1. Pnma TlAgTe(001) on I4/mmm Ca2ZnN2(001): ML-r²SCAN+rVV10 (remark: this method failed a lab check) interface separation energy 0.8 J/m^2
2. Se4Sn3 (Pbam): ML-DFT-r2SCAN predicted band gap 0.1 eV
3. InPd3 (P6_3/mmc): ML-DFT-r2SCAN compression modulus 159 GPa
4. Au2BaSe4Sn (Pban): ML-DD-RSH-CAM with spin-orbit coupling predicted band gap 2.1 eV
5. Ag8Ge7O8S8Sn (Cm): ML-DD-r²SCANH with spin-orbit coupling predicted band gap 2.3 eV
6. Ca13In14 (C2/m): ML-DFT-r2SCAN plasma energy 2.8 eV
7. amorphous As48Se28Ge24: ML-r²SCAN with HSE06's shift (remark: a learned potential made the glass; this method failed a lab check) predicted optical gap E_opt from Tauc extrapolation 0.9 eV
8. CuLi2Ni3PSb2 (F-43m), (110)-oriented surface: ML-DFT-r2SCAN γ_surf 0.9 J/m^2